Machine-learning estimates, not calculations

ML-estimated r2SCAN+rVV10 predicts that Cu(110) on trigonal SiO2(10-10) (remark: this method failed a lab check: work of separation) has a work of separation of 2.15 J/m². ML-estimated r2SCAN+rVV10 predicts that tetragonal YSi2(001) on Zr3Te(110) has a work of separation of 3.71 J/m². ML-estimated r2SCAN+rVV10 gives I4/mmm VNi3(112) on Pm-3m TiIr3(110) a work of separation of 5.04 J/m². ML-estimated r2SCAN+rVV10 gives NaF(100) on SnO2(100) a work of separation of 0.67 J/m². ML-estimated r2SCAN+rVV10 gives Cmcm YSi(001) on P63/mmc Co(10-11) a work of separation of 2.84 J/m². ML-estimated r2SCAN+rVV10 gives cubic ZnS(111)B on Ag3PSe4(010) a work of separation of 0.57 J/m². ML-estimated r2SCAN+rVV10 gives P-3m1 Sc2C(0001) on I4/mcm SrS2(112) (remark: this method failed a lab check: work of separation) a work of separation of 3.36 J/m². ML-estimated r2SCAN+rVV10 predicts that WSi2(110) on RbYS2(0001) (remark: this method failed a lab check: work of separation) has a work of separation of 0.34 J/m². ML-estimated r2SCAN+rVV10 gives Ti5Si3(0001) on CaI2(0001) (remark: this method failed a lab check: work of separation) a work of separation of 0.53 J/m². ML-estimated r2SCAN+rVV10 predicts that MgB2(10-11) on Si3Ge(112) [diamond structure (110)] (remark: this method failed a lab check: work of separation) has a work of separation of 2.18 J/m². ML-estimated r2SCAN+rVV10 gives Al(111) on Nb3Se4(10-10) a work of separation of 1.38 J/m². ML-estimated r2SCAN+rVV10 gives P21/m TaSe3(001) on Fm-3m Ir2P(110) a work of separation of 1.46 J/m². ML-estimated r2SCAN+rVV10 gives LaMg(100) on SrHfO3(001) (remark: this method failed a lab check: work of separation) a work of separation of 1.39 J/m². ML-estimated r2SCAN+rVV10 predicts that Sc5Si3(10-10) on NbC(100) has a work of separation of 2.65 J/m². ML-estimated r2SCAN+rVV10 predicts that CaSO4(100) on B6P(0001) has a work of separation of 0.88 J/m². ML-estimated r2SCAN+rVV10 gives InGa3N4(010) [wurtzite (11-20)] on InVO4(011) a work of separation of 1.25 J/m².